Estimates, from a fitted model

For each compound: ML-estimated forbidden gap [eV]; ML-estimated formation enthalpy [eV atom⁻¹]; ML-estimated thermal conductivity [W/(m K)]; ML-estimated Debye temperature Θ_D [K]; ML-estimated dielectric constant
Ba0.13Sr0.87O: 5.2 -3.04 3.08 396 16.3
C2/m Er2Br3: 0.9 -1.78 1.06 174 9.5
Cu0.9Ag0.1BiS2: 1.0 -0.34 0.464 219 31.5
CdICl: 4.2 -1.00 0.87 142 9.4
CsPbBr2.95Cl0.05: 2.4 -1.42 0.261 121 24.1
K3PSeS3: 3.1 -1.17 0.85 201 7.6
BiNiClO2: 2.4 -1.25 2.09 254 16.7
Cd0.37Hg0.63Se: 0.61 -0.40 0.99 158 16.9
PAu2S3: 2.2 -0.13 1.52 147 10.1
Sb0.4In0.6AgS2: 2.0 -0.39 0.333 186 20.4
Pb10Yb3Cl3O13: 2.7 -1.92 1.67 188 20.1
Ti0.98P0.02O2: 3.2 -3.26 6.5 729 56
Tb(CuS)3: 1.6 -1.04 1.05 288 14.5
Ga2S0.24Se2.76: 2.3 -0.84 1.53 242 10.3
R-3m DyNaSe2: 3.1 -1.92 2.68 245 12.5
CdSiAg2S4: 2.7 -0.57 0.56 230 8.6
Cr2Tb2Ba2O11: 2.1 -2.84 1.98 316 12.3
TeWSe: 1.1 -0.37 13.1 202 14.7
I-42m AgZn2AlS4: 3.2 -0.98 1.89 311 8.0
Cs6AlP2.97Sn0.03: 1.1 -0.56 0.483 128 13.0
Ca2Mg0.01Fe0.99OsO6: 1.2 -2.29 3.90 490 23.9
F-43m BaS0.2Te0.8: 3.1 -2.08 2.73 176 11.2
Li20Cs3Te13: 2.8 -1.18 1.64 218 8.7
Li1.6Na0.4SrGeS4: 3.7 -1.43 1.74 315 10.7